Properties predicted by machine learning for possibly hypothetical materials (not simulated directly):

Calculations on a-HfSiO₄ with a Sr overlayer with ML-r2SCAN meta-GGA (remark: a learned potential made the glass; this method failed a lab check) yield an effective work function (EWF) of 3.63 eV.
With ML-r2SCAN meta-GGA, we obtain for a-HfO₂ with a crystalline TiWN₂ overlayer, interfacial oxygen 4.5 nm⁻² (remark: a learned potential made the glass; this method failed a lab check) an effective work function (EWF) of 4.89 eV.
With ML-r2SCAN meta-GGA, we obtain for a-SiO₂ with a crystalline HfN overlayer (remark: a learned potential made the glass; this method failed a lab check) an effective work function (EWF) of 4.72 eV.
Calculations on a-HfO₂ with a ZrV overlayer with ML-r2SCAN meta-GGA (remark: a learned potential made the glass; this method failed a lab check) yield an effective work function (EWF) of 3.53 eV.
Calculations on a-HfO₂ with a crystalline HfYN₂ overlayer, interfacial oxygen 7 nm⁻² with ML-r2SCAN meta-GGA (remark: a learned potential made the glass; this method failed a lab check) yield an effective work function (EWF) of 3.82 eV.
With ML-r2SCAN meta-GGA, we obtain for a-ZrO₂ with a largely disordered W overlayer, interfacial oxygen 7 nm⁻² (remark: a learned potential made the glass; this method failed a lab check) an effective work function (EWF) of 4.19 eV.
Calculations on a-HfSiO₄ with a largely disordered La₃Mo overlayer with ML-r2SCAN meta-GGA (remark: a learned potential made the glass; this method failed a lab check) yield an effective work function (EWF) of 3.60 eV.
With ML-r2SCAN meta-GGA, we obtain for a-ZrO₂ with a NbTa overlayer (remark: a learned potential made the glass; this method failed a lab check) an effective work function (EWF) of 3.92 eV.